glassy HfO<sub>2</sub>-SiO<sub>2</sub>-ZrO<sub>2</sub> (29 mol% SiO<sub>2</sub> and 19 mol% ZrO<sub>2</sub>, balance HfO<sub>2</sub>) | ML-r2SCAN with HSE06's shift (remark: a learned potential made the glass; this method failed a lab check) | estimated Tauc gap 5.5 eV
glassy Hf<sub>0.78</sub>Zr<sub>0.22</sub>O<sub>0.8</sub>N<sub>0.8</sub> | ML-r2SCAN with HSE06's shift (remark: a learned potential made the glass; this method failed a lab check) | estimated Tauc gap 3.1 eV
glassy Na<sub>2</sub>O/P<sub>2</sub>O<sub>5</sub>-doped SiO<sub>2</sub> (6.8 mol% Na<sub>2</sub>O and 6.8 mol% P<sub>2</sub>O<sub>5</sub>) | ML-r2SCAN with HSE06's shift (remark: a learned potential made the glass; this method failed a lab check) | estimated Tauc gap 7.3 eV
glassy HfO<sub>2</sub>-Sc<sub>2</sub>O<sub>3</sub>-La<sub>2</sub>O<sub>3</sub> (molar ratio 58.2:28.4:13.5) | ML-r2SCAN with HSE06's shift (remark: a learned potential made the glass; this method failed a lab check) | estimated Tauc gap 5.4 eV
glassy Nb<sub>2</sub>O<sub>5</sub>-SiO<sub>2</sub>-WO<sub>3</sub>-SnO<sub>2</sub> (molar ratio 27.4:35.7:19.1:17.8) | ML-r2SCAN with HSE06's shift (remark: a learned potential made the glass; this method failed a lab check) | estimated Tauc gap 4.2 eV
amorphous Al64Ni36 oxynitride with 39% N | ML-r2SCAN with HSE06's shift (remark: a learned potential made the glass; this method failed a lab check) | estimated Tauc gap 3.5 eV
amorphous Te65Nb35 oxide | ML-r2SCAN with HSE06's shift (remark: a learned potential made the glass; this method failed a lab check) | estimated Tauc gap 3.6 eV
amorphous Zr69La16P15 oxide | ML-r2SCAN with HSE06's shift (remark: a learned potential made the glass; this method failed a lab check) | estimated Tauc gap 5.3 eV
glassy As<sub>51</sub>Se<sub>33</sub>S<sub>11</sub>Ge<sub>5</sub> | ML-r2SCAN with HSE06's shift (remark: a learned potential made the glass; this method failed a lab check) | estimated Tauc gap 1.4 eV
glassy ZrO<sub>2</sub>-WO<sub>3</sub> (molar ratio 74:26) | ML-r2SCAN with HSE06's shift (remark: a learned potential made the glass; this method failed a lab check) | estimated Tauc gap 4.2 eV
amorphous Si54Ta25Pd21 oxide | ML-r2SCAN with HSE06's shift (remark: a learned potential made the glass; this method failed a lab check) | estimated Tauc gap 4.3 eV
glassy La<sub>2</sub>O<sub>3</sub>-HfO<sub>2</sub>-SiO<sub>2</sub>-MgO (molar ratio 25.8:40.3:17.6:16.4) | ML-r2SCAN with HSE06's shift (remark: a learned potential made the glass; this method failed a lab check) | estimated Tauc gap 5.6 eV
amorphous Ti63Al14Zr12Y11 oxide | ML-r2SCAN with HSE06's shift (remark: a learned potential made the glass; this method failed a lab check) | estimated Tauc gap 4.2 eV
glassy BaO-doped SiO<sub>2</sub> (17 mol% BaO) | ML-r2SCAN with HSE06's shift (remark: a learned potential made the glass; this method failed a lab check) | estimated Tauc gap 6.5 eV
glassy Te<sub>54</sub>Ag<sub>21</sub>S<sub>14</sub>Se<sub>11</sub> | ML-r2SCAN with HSE06's shift (remark: a learned potential made the glass; this method failed a lab check) | estimated Tauc gap 0.4 eV
amorphous Mg49S44Sb7 | ML-r2SCAN with HSE06's shift (remark: a learned potential made the glass; this method failed a lab check) | estimated Tauc gap 2.5 eV
glassy SrO-SiO<sub>2</sub> (molar ratio 66:34) | ML-r2SCAN with HSE06's shift (remark: a learned potential made the glass; this method failed a lab check) | estimated Tauc gap 5.2 eV
glassy SiO<sub>2</sub>-Al<sub>2</sub>O<sub>3</sub>-ZnO (molar ratio 79.3:8.7:12) | ML-r2SCAN with HSE06's shift (remark: a learned potential made the glass; this method failed a lab check) | estimated Tauc gap 5.7 eV
glassy Hf<sub>0.79</sub>Zr<sub>0.09</sub>Al<sub>0.09</sub>Si<sub>0.03</sub>O<sub>0.78</sub>N<sub>0.78</sub> | ML-r2SCAN with HSE06's shift (remark: a learned potential made the glass; this method failed a lab check) | estimated Tauc gap 3.3 eV
amorphous Mg85Er11Al4 oxynitride with 25% N | ML-r2SCAN with HSE06's shift (remark: a learned potential made the glass; this method failed a lab check) | estimated Tauc gap 3.1 eV
glassy ZrO<sub>2</sub>-Ta<sub>2</sub>O<sub>5</sub>-B<sub>2</sub>O<sub>3</sub> (molar ratio 70.1:23.4:6.5) | ML-r2SCAN with HSE06's shift (remark: a learned potential made the glass; this method failed a lab check) | estimated Tauc gap 4.9 eV
amorphous Ag21Sb25Al14In40 | ML-r2SCAN with HSE06's shift (remark: a learned potential made the glass; this method failed a lab check) | estimated Tauc gap 0.8 eV
amorphous Nb77Cu12P11 oxide | ML-r2SCAN with HSE06's shift (remark: a learned potential made the glass; this method failed a lab check) | estimated Tauc gap 4.0 eV
glassy Si<sub>0.44</sub>Y<sub>0.35</sub>Al<sub>0.21</sub>O<sub>1.01</sub>N<sub>0.47</sub> | ML-r2SCAN with HSE06's shift (remark: a learned potential made the glass; this method failed a lab check) | estimated Tauc gap 4.7 eV